Pd8Pt2Zn in C2/m, (10-1) surface | ML-r²SCAN | E_vac − E_F 4.97 eV
amorphous Mg93As7 oxynitride with 7% N | ML-r2SCAN with HSE06's shift (remark: a learned potential made the glass; this method failed a lab check) | estimated optical band gap (Tauc) 3.62 eV
melt-quenched amorphous Te-Si-S (33 at.% Si and 12 at.% S, balance Te) | ML-r2SCAN+rVV10 (remark: a learned potential made the glass) | elastic modulus 15.8 GPa
In0.625Ga0.375As/In0.125Ga0.875As0.3125Sb0.6875 on GaSb(001) | ML-HSE06 with spin–orbit coupling (remark: this method failed a lab check) | VBM of the first layer relative to the second layer -0.35 eV
bilayer CaBi2O4 | ML-r2SCAN+rVV10 (remark: this method failed a lab check) | work of separation W_sep 0.364 J/m2
Ru7B3(0001)/Al(100), lattice match 4 | ML-r2SCAN+rVV10 (remark: this method failed a lab check) | W_sep 5.06 J/m2
IrSiS in P21/c, nitrogen atom occupying a sulfur lattice site | ML-r2SCAN with HSE06 band edges (remark: further charges may be stable) | trap level E_t − E_v (0/-) 0.29 eV
Fe2ScO6 in P-31m, (0001) surface | ML-r²SCAN | E_vac − E_F 7.08 eV
K6Ba3Sc6U3Se22 in Pm | an ML model of an optimally tuned hybrid with spin-orbit coupling | estimated energy band gap 1.74 eV
In2HfGeTe6 in P3, Ge_In–In_Ge double antisite, charge: 0 | ML-r²SCAN | energy cost of swapping two nearby atoms 0.52 eV
GaN channel with an a-Ge0.6Al0.4N1.2 dielectric | ML-r2SCAN with hybrid band edges (remark: a learned potential made the glass; this method failed a lab check) | conduction band offset (insulator relative to the semiconductor) 0.73 eV
a-SiO2/a-HfO2 (oxide layer: 75% Ba + 25% In) | ML-r²SCAN (remark: a learned potential made the glass; this method failed a lab check; the HfO2 is largely crystalline) | threshold-voltage change (ΔV_TH) -1.149 V
GaAs/In0.5Al0.3125Ga0.1875As0.8125P0.1875 on In0.125Ga0.875P(110) | ML-HSE06 with spin–orbit coupling (remark: this method failed a lab check) | CBM of the second layer relative to the first layer -0.31 eV
Tl2Zn3S4 in Ibam | ML-HSE06 | estimated energy band gap 2.30 eV
CaLa4O7 in Pmn21 | ML-GW (G0W0 from r2SCAN) | estimated energy band gap 5.18 eV
Ga8CoNiIr in P3m1 | ML-r²SCAN | ω_p 4.89 eV
Na2ZrTiCo2O8 in P2, (100) surface | ML-r2SCAN+rVV10 | VBM depth below vacuum 3.27 eV
Ti2Te3 in Pbcn, (001)-oriented surface | an ML model of the study of adsorption in HSE06 (starting from r2SCAN's structures) | DFT-HSE06 adsorption energy of atomic sulfur -1.17 eV
CsSi3BP4 in Cmcm, T = 300 K | ML-r²SCAN | k_L (no isotope scattering) 6.1 W/m-K
TiN(001) on ZrO2(100) (polar orthorhombic hafnia structure) | ML-r2SCAN+rVV10 with HSE06 band edges | n-SBH 1.19 eV
Rb2Ni5Sn2Te3O6 in Cmcm, neutral Ni vacancy, Ni-rich | ML-r²SCAN | ΔE_f 0.76 eV
Cu3FeSe4 in Cm, (110)-oriented surface | ML-r²SCAN | E_vac − E_F 5.73 eV
Cu2MgSiSe4(010) deposited on InGaSb2(100) [zincblende (110)] | ML-r2SCAN+rVV10 with HSE06 band edges | VBM of the film relative to the substrate -1.06 eV
crystalline Hf3NiC4 on an a-HfO2 substrate, with 2 interfacial O atoms per nm² | ML-r²SCAN (remark: a learned potential made the glass) | work of separation W_sep without relaxation 3.78 J/m2
Si channel with an a-Al0.5Sn0.5O1.5N0.17 dielectric | ML-r2SCAN with hybrid band edges (remark: a learned potential made the glass; this method failed a lab check) | conduction band offset (insulator relative to the semiconductor) -0.50 eV
PbFCl-type CaHBr, (001)-oriented surface, from the bulk band edges | ML-r2SCAN+rVV10 | VBM depth below vacuum 6.93 eV
MgSb2S4 in R-3m, neutral Sb vacancy, Sb-rich | ML-r2SCAN+rVV10 | ΔE_f 1.66 eV
Li-doped Ta at 800 K | ML-r²SCAN | free energy change per solute atom on segregation from the bulk to grain boundaries -0.89 eV
V2B3 in Cmcm | ML-r²SCAN | resistivity ρ at 300 K 13.6 μΩ cm
melt-quenched amorphous zinc indium magnesium oxide (Zn0.36In0.36Mg0.28O1.18) | ML-r2SCAN+rVV10 (remark: a learned potential made the glass) | formation energy -1.95 eV atom⁻¹
ZrTa3 in Fm-3m, (110)-oriented surface | an ML model of the study of adsorption in HSE06+D4 (starting from r2SCAN's structures) | HSE06-D4 E_ad of H -1.27 eV
ZrSi2O6 in C2/c, (111) surface | ML-r²SCAN | VBM depth below vacuum 7.49 eV